Predictions of a model fitted to DFT (not first-principles results)

compound & method & remark & result \\
\hline
a-Ti0.73Nb0.22Ge0.05O2.11 & ML-r2SCAN+rVV10 & a learned potential made the glass & mass per unit volume 4.1 g/cm3 \\
CuMo on an amorphous silica substrate & ML-r2SCAN & a learned potential made the glass & work of separation W_sep without relaxation 0.7 J/m^2 \\